compound & symmetry & method & integrated IR intensity (strongest peak) [km/mol] \\
\hline
BaGd$_{2}$ZnO$_{5}$ & Pnma, orthorhombic & ML-r²SCAN and HSE06 & 1300 \\
AgSc3As2Se2 & P-4m2 & ML-r2SCAN meta-GGA & 1545 \\
TaAlON$_{2}$ & P2$_{1}$, monoclinic & ML-r2SCAN meta-GGA & 1312 \\
CaCr$_{2}$As$_{2}$O$_{7}$ & R32, rhombohedral & ML-r2SCAN meta-GGA & 2563 \\
Rb$_{7}$Ca$_{4}$ErMgBr$_{6}$Cl$_{14}$ & P312, trigonal & ML-r²SCAN+rVV10 and r²SCAN & 1159 \\
DyTiSbO$_{6}$ & P312, trigonal & ML-r2SCAN meta-GGA & 2746 \\
Mn$_{5}$P$_{2}$RhS$_{8}$O$_{6}$ & R32, rhombohedral & ML-r²SCAN+U and HSE06 & 2854 \\
V$_{2}$Te$_{2}$PO$_{12}$ & P$\bar{1}$, triclinic & ML-r2SCAN meta-GGA & 2810 \\
Sr2CaSn2O7 & P-1 & ML-r²SCAN+U and HSE06 & 988 \\
C$_{2}$H$_{3}$CuN$_{4}$ & P2$_{1}$/c, monoclinic & ML-r²SCAN+U+rVV10 and HSE06 & 1871 \\
CsKTcO$_{4}$ & Cmce, orthorhombic & ML-PBEsol+U & 864 \\
Mg$_{6}$V$_{11}$TcO$_{36}$ & Cm, monoclinic & ML-r2SCAN meta-GGA & 6507 \\
VMnO(PO$_{4}$) & C2/c, monoclinic & ML-r²SCAN+U and HSE06 & 1537 \\
NaOsO3 & R-3 & ML-r2SCAN meta-GGA & 2606 \\
YGe$_{3}$O$_{6}$ & R$\bar{3}$, rhombohedral & ML-r2SCAN meta-GGA & 2396 \\
nickel hexafluoroantimonate & P2$_{1}$, monoclinic & ML-r²SCAN+U+rVV10 and HSE06 & 403 \\
yttrium trichloride & P6$_{3}$/m, hexagonal & ML-r²SCAN and HSE06 & 384 \\
xenotime-type gadolinium(III) arsenate & - & ML-r2SCAN meta-GGA & 1688 \\
Ba$_{8}$Nb$_{3}$Co$_{4}$AsO$_{24}$ & Immm, orthorhombic & ML-r²SCAN+U and HSE06 & 6302 \\
BaNi$_{2}$ZnSi$_{2}$O$_{8}$ & P$\bar{3}$m1, trigonal & ML-r2SCAN meta-GGA & 3050 \\
Ga$_{4}$FeIrO$_{9}$ & P$\bar{3}$, trigonal & ML-r2SCAN meta-GGA & 2650 \\
Eu$_{3}$CaRhF$_{6}$ & R$\bar{3}$c, rhombohedral & ML-PBEsol+U & 819 \\
BaScAsS4 & Pnma & ML-r²SCAN+rVV10 and r²SCAN & 661 \\
Ba$_{5}$Ta$_{4}$O$_{15}$ & P$\bar{3}$c1, trigonal & ML-r2SCAN meta-GGA & 6162 \\